Estimated by a model fitted to DFT

With ML-r2SCAN, we obtain for iodine hopping between interstitial positions in SiO₂ (P3₂21) (α-quartz, singly negative) a migration barrier of 0.34 eV.
Calculations on iron hopping between interstitial positions in SnO₂ (P4₂/mnm) (rutile, triply positive) with ML-HSE06 yield a migration barrier of 0.52 eV.
Calculations on K on Ga's site next to Y on Ga's site in wurtzite GaN (P63mc) with ML-HSE06 yield a binding energy (positive if they attract) (K_Ga(-1) + Y_Ga(0) → K_Ga–Y_Ga(-1)) of 0.13 eV.
With estimated HSE06, we obtain for a pair made of an aluminum-for-hafnium substitution and a phosphorus-for-oxygen substitution in monoclinic HfO₂ (P2₁/c) (remark: shallow levels aren't counted) a transition level above valence band (+6/+4) of 1.21 eV.
With ML-estimated HSE06, we obtain for a pair made of a niobium-for-zirconium substitution and a niobium-for-zirconium substitution in monoclinic ZrO₂ (P2₁/c) (remark: shallow levels aren't counted) a transition level above valence band (-1/-2) of 4.68 eV.
With ML-estimated HSE06, we obtain for a pair made of a copper-for-gallium substitution and a germanium-for-gallium substitution in monoclinic Ga₂O₃ a binding energy (positive if they attract) (Fermi level at the host's own trapped hole's level) of -0.17 eV.
With surrogate HSE06, we obtain for a pair made of a silver-for-silicon substitution and an aluminum-for-silicon substitution in 4H-SiC (remark: shallow levels aren't counted) a transition level above valence band (-1/-2) of 1.32 eV.
With estimated HSE06, we obtain for oxygen hopping between interstitial positions in AlN (doubly positive) a migration barrier of 2.45 eV.
With surrogate r2SCAN, we obtain for beryllium hopping between interstitial positions in CdTe (doubly positive) a migration barrier of 0.61 eV.
With ML-HSE06, we obtain for Sn on Y's site next to Zn on Y's site in cubic Y2O3 (Ia-3) (remark: shallow levels aren't counted) a transition level below conduction band (+1/0) of 4.7 eV.
With ML-predicted HSE06, we obtain for a pair made of a carbon-for-oxygen substitution and a phosphorus-for-germanium substitution in α-quartz GeO₂ a binding energy (positive if they attract) (between neutral defects) of 2.67 eV.
Calculations on a pair made of a gallium-for-indium substitution and a titanium-for-indium substitution in InP with estimated HSE06 yield a binding energy (positive if they attract) (Ga_In(0) + Ti_In(0) → Ga_In–Ti_In(0)) of -0.03 eV.
With ML-predicted HSE06, we obtain for a pair made of a fluorine-for-oxygen substitution and copper in an interstitial position in α-Al₂O₃ a binding energy (positive if they attract) (F_O(+1) + Cu_i(+1) → F_O–Cu_i(+2)) of -0.23 eV.
With ML-HSE06, we obtain for a pair made of palladium at a substitutional site and nitrogen in an interstitial position in Si (remark: shallow levels aren't counted) a transition level above valence band (+1/0) of 0.38 eV.
With ML-predicted HSE06, we obtain for a pair made of an indium-for-boron substitution and a scandium-for-boron substitution in hexagonal BN a binding energy (positive if they attract) (In_B(+1) + Sc_B(+1) → In_B–Sc_B(+2)) of 0.59 eV.
With ML-predicted HSE06, we obtain for a pair made of a carbon-for-molybdenum substitution and a lanthanum-for-molybdenum substitution in 2H-MoS₂ (P6₃/mmc) a binding energy (positive if they attract) (Fermi level at the conduction band's bottom) of 0.32 eV.
With ML-predicted HSE06, we obtain for S on N's site next to interstitial K in beta-Si3N4 (P63/m) a binding energy (positive if they attract) (S_N(-1) + K_i(-1) → S_N–K_i(-2)) of 1.31 eV.
Calculations on a pair made of a tin-for-lanthanum substitution and a zirconium-for-lanthanum substitution in hexagonal La₂O₃ with ML-estimated HSE06 yield a binding energy (positive if they attract) (Fermi level at the conduction band's bottom) of 0.34 eV.
With ML-HSE06, we obtain for a pair made of a copper-for-zinc substitution and nitrogen in an interstitial position in ZnO a binding energy (positive if they attract) (Cu_Zn(0) + N_i(-1) → Cu_Zn–N_i(-1)) of 0.52 eV.
Calculations on a pair made of a niobium-for-gallium substitution and a zirconium-for-zinc substitution in ZnGaInO₄ (P2/m) (ordered mixed crystal) with estimated HSE06 (remark: shallow levels aren't counted) yield a transition level above valence band (+4/+2) of 2.83 eV.
With surrogate HSE06, we obtain for a pair made of a sodium-for-magnesium substitution and a zinc-for-magnesium substitution in MgO (remark: shallow levels aren't counted) a transition level above valence band (0/-1) of 1.44 eV.
Calculations on Ni migration by the vacancy mechanism in TiO2 (P42/mnm) (rutile, on Ti's site, paired with a vacancy of Ti, charge +2) with surrogate r2SCAN yield a migration barrier of 1.96 eV.
Calculations on a pair made of a molybdenum-for-hafnium substitution and the hafnium self-interstitial in zircon-type HfSiO₄ with surrogate HSE06 yield a binding energy (positive if they attract) (between neutral defects) of 4.04 eV.